Surrogate-model predictions

| Formula | Space group | Case | Functional | Remark | Result |
|---|---|---|---|---|---|
| zinc-blende GaAs | - | first-neighbour pair formed by Zn occupying one Ga site and Mn at an interstitial site | ML-predicted HSE06 | - | binding energy evaluated at the valence band's top 0.87 eV |
| MoS2 | P63/mmc | W migration by the interstitial mechanism, bulk 2H, charge +2 | surrogate HSE06 | - | migration barrier 1.32 eV |
| wurtzite GaN | P63mc | nearest-neighbor pair of an extra, interstitial fluorine atom and tantalum on the gallium site | ML-estimated HSE06 | shallow levels aren't counted | +1/0 thermodynamic level below the CBM 0.34 eV |
| litharge-type SnO | - | chromium interstitial beside a Br_O substitution | estimated HSE06 | shallow levels aren't counted | (+3/+2) level measured from the valence band maximum 0.24 eV |